Machine-learning estimates, not calculations

Within surrogate hybrid DFT (HSE06), Cl on O's site next to interstitial Li in cubic Y2O3 in Ia-3 is found to have a binding energy E$_{b}$ ($\mathrm{Cl_{O}}^{-1}$ + $\mathrm{Li_{i}}^{+1}$ → ($\mathrm{Cl_{O}}$–$\mathrm{Li_{i}}$)$^{0}$, positive = bound) of 0.63 eV.

Within estimated hybrid DFT (HSE06), the ($\mathrm{Na_{Mg}}$ + $\mathrm{Cu_{i}}$) complex in cubic magnesium monoxide in Fm$\bar{3}$m (remark: shallow levels aren't counted) is found to have a trap level E$_{t}$ − E$_{v}$ (+1/0) of 2.9 eV.

Within ML-predicted hybrid DFT (HSE06), C on O's site next to Cu on Si's site in alpha-quartz SiO2 in P3221 is found to have a binding energy E$_{b}$ (Fermi energy at mid-gap, positive = bound) of 4.09 eV.

The ($\mathrm{K_{Si}}$ + $\mathrm{W_{Hf}}$) complex in hafnon (hafnium(IV) silicate) was studied in surrogate hybrid DFT (HSE06) (remark: shallow levels aren't counted), where its trap level E$_{t}$ − E$_{v}$ (-4/-6) equals 6.99 eV.

A vacancy of Ga next to interstitial Cr in zinc-blende GaAs in F-43m was studied in ML-estimated hybrid DFT (HSE06), where its binding energy E$_{b}$ (Fermi energy at the conduction band edge, positive = bound) equals 1.44 eV.

The ($\mathrm{Au_{C}}$ + $\mathrm{Co_{i}}$) complex in 3C-carborundum in F$\bar{4}$3m was studied in ML-estimated hybrid DFT (HSE06), where its binding energy E$_{b}$ ($\mathrm{Au_{C}}^{0}$ + $\mathrm{Co_{i}}^{+1}$ → ($\mathrm{Au_{C}}$–$\mathrm{Co_{i}}$)$^{+1}$, positive = bound) equals 1.37 eV.

As migration by the vacancy mechanism in TiO2 in I41/amd (anatase, on O's site, paired with a vacancy of O, charge +1) was studied in estimated DFT (r2SCAN), where its migration barrier equals 2.2 eV.

Within ML-predicted hybrid DFT (HSE06), the ($\mathrm{O_{N}}$ + $\mathrm{Be_{i}}$) complex in c-boron nitride (remark: shallow levels aren't counted) is found to have a trap level E$_{t}$ − E$_{v}$ (+1/0) of 5.18 eV.